a-SiO₂/(Tb,Li)Ox/a-HfO₂ (Tb:Li = 75:25 in the interlayer) / ML-DFT-r2SCAN (remark: a learned potential made the glass; this method failed a lab check; the HfO2 is largely crystalline) / shift in threshold voltage: -0.589 V
LiCl (lithium chloride) [P6₃/mmc], temperature: 300 / ML-r2SCAN+rVV10 / κL (avg., isotopically pure, 300 K, r2SCAN-BTE): 3.6 W/(m·K)
Ca₂OSe [Pmmn] / ML-r2SCAN+rVV10 / bulk elastic modulus: 66 GPa
Cr₄PC₂ [Cmcm] / ML-DFT-r2SCAN / electrical resistivity at 300 K: 88 μΩ cm
V₂Sr₆Au intermetallic [Fmmm] / ML-DFT-r2SCAN / formation energy per atom: -0.02 eV atom⁻¹
Ba2Sr2UCu6Se9 [P3] / ML-DFT-HSE06 / electronic part of the relative permittivity (εel): 6.73
CaYZnAl intermetallic [F4̄3m] / ML-DFT-r2SCAN / predicted energy band gap: 0.00 eV
ReB2 on AlP(001) / ML-DFT-r2SCAN / specific interfacial energy: 2.77 J m-2
KAl₄O₂N₃ [P4̄m2], antisite N on the K sublattice (NK), under the most favorable growth conditions for the defect / ML-r2SCAN with HSE06 band edges (remark: further charges may be stable) / formation energy (EF = Eg/2): 4.71 eV
AlB₂ (0001) on a MgB₇ (001) substrate / ML-r2SCAN+rVV10 (remark: this method failed a lab check) / work of separation W_sep: 3.08 J m-2
ZnS₀.₇₅Se₀.₂₅/In₀.₃₁₂₅Ga₀.₆₈₇₅As₀.₃₁₂₅P₀.₆₈₇₅ heterojunction, pseudomorphic on In₀.₃₄₄Ga₀.₆₅₆P(001) / ML-HSE06 with spin–orbit coupling (remark: this method failed a lab check) / valence band lineup (first layer measured from the second layer): -0.97 eV
BaAuTiPd2 [I-4m2] / ML-DFT-r2SCAN / plasma energy ħω_p: 2.74 eV
Pu3Cu2In3 [P-62m], (11-21) surface / ML-DFT-r2SCAN / r2SCAN-calculated adsorption energy E_ads for NH₃: -0.87 eV
Ra2PbSnO6 [P-1] / ML-DFT-r2SCAN / effective mass of holes: 1.70 mₑ
Cs₃LiP₂O₇ [C222₁] / ML-r2SCAN, quasi-harmonic to first order / r2SCAN-calculated average linear thermal expansivity at room temperature: 22.9 ×10⁻⁶ K⁻¹
CsKRbVO₄ [P2₁/m] / ML-DFT-r2SCAN / me*: 3.0 mₑ
hexagonal ZnS (101̄0) [4H polytype] grown on hexagonal MoTe₂ (0001) / ML-r2SCAN+rVV10 with HSE06 band edges / valence band lineup (film measured from the substrate): -1.25 eV
glassy 66Ta₂O₅–19La₂O₃–15P₂O₅ (mol%) / ML-r2SCAN+rVV10 (remark: a learned potential made the glass) / mass per unit volume: 6.63 g/cc
sodium vanadium oxide NaV₃O₇ [Pnma], T = 300 K / ML-r2SCAN+U / lattice thermal conductivity κ_pure of isotopically pure material: 2.30 W/(m·K)
YScPd₂Bi₂ intermetallic [Pm] / ML-DFT-r2SCAN / high-frequency dielectric constant ε∞ (r2SCAN): 20.5
Nb₄SiN₂ [C2], (111̄) surface plane / ML-DFT-r2SCAN / vacuum work function: 3.65 eV
Ga₂RuC₄I₂O₆ [C2/c] / ML-r2SCAN+rVV10, without spin-orbit coupling, averaged at 300 K, over all directions / ⟨mh*⟩: 5.2 mₑ
Fr2HgF6 [Fm-3m] / ML-r2SCAN and HSE06 / static dielectric constant ε0: 5.69
PdGeS3 [C2/m], N on S's site, in the growth that favours it most / ML-r2SCAN+rVV10 with HSE06 band edges (remark: further charges may be stable) / formation energy (EF = Eg/2): 3.01 eV